Within ML-r2SCAN+rVV10 with HSE06 band edges, Ru (0001) in contact with Ta2O5 (111) (B-type pentoxide structure) is found to have an n-type barrier height of 1.25 eV. the Au (111)/ML Bi2Te3 junction was studied in ML-r2SCAN+rVV10 with HSE06 band edges (remark: this method failed a lab check), where its n-type barrier height equals -0.60 eV. a Rb2O (110) (Fm-3m)/Si3N4 (10-10) (P31c) junction was studied in ML-r2SCAN+rVV10 (remark: this method failed a lab check), where its ideal work of separation (W_sep) equals 2.65 J m-2. Within ML-r2SCAN+rVV10, an InGaO3 (0001) (P6_3/mmc)/As2O5 (100) (P2_12_12_1) junction (remark: this method failed a lab check) is found to have an ideal work of separation (W_sep) of 1.28 J m-2.